Machine-learning estimates, not calculations

| compound | functional | remark | W<sub>sep</sub> [J/m2] |
|---|---|---|---|
| WB<sub>2</sub> (0001) [P6<sub>3</sub>/mmc] on LiCl (100) [Fm-3m] | ML-estimated r2SCAN+rVV10 | this method failed a lab check: work of separation | 0.57 |
| Ga (111) [Cmce] on LiTl (110) [Pm-3m] | ML-estimated r2SCAN+rVV10 | - | 1.32 |